Surrogate-model predictions

- I41/a BaWO4(112) on P4/nmm SrTiN2(001): surrogate r2SCAN+rVV10 work per unit area to separate the interface into two free surfaces 0.8 J/m^2